Estimates for ideal, clean interfaces

Calculations on HfB₁₂(110) [Fm-3m] on C(100) [Fd-3m] with surrogate r2SCAN+rVV10 (remark: this method failed a lab check: work of separation) yield an ideal work of separation of 6.05 J m⁻². Calculations on Pnma Fe3C(110) on Fm-3m K2Se(111) with surrogate r2SCAN+rVV10 (remark: this method failed a lab check: work of separation) yield an ideal work of separation of 0.79 J m⁻². Calculations on LiB₃O₅(100) [Pna2₁] on BaWO₄(101) [I4₁/a] with surrogate r2SCAN+rVV10 yield an ideal work of separation of 0.88 J m⁻². Calculations on CdO(100) [Fm-3m] on MgWO₄(010) [P2/c] with surrogate r2SCAN+rVV10 yield an ideal work of separation of 1.03 J m⁻². Calculations on Ti₆Ge₅(010) [Ibam] on ScN(100) [Fm-3m] with surrogate r2SCAN+rVV10 (remark: this method failed a lab check: work of separation) yield an ideal work of separation of 1.45 J m⁻². With surrogate r2SCAN+rVV10, we obtain for PtGeSe(010) [Pca2₁] on RbH(110) [Fm-3m] an ideal work of separation of 0.35 J m⁻². With surrogate r2SCAN+rVV10, we obtain for P42/mnm SnO2(110) on I4/mmm Na2HgO2(001) an ideal work of separation of 0.61 J m⁻². With surrogate r2SCAN+rVV10, we obtain for Cd(0001) [P6₃/mmc] on Ta₂Si(112) [I4/mcm] an ideal work of separation of 2.14 J m⁻².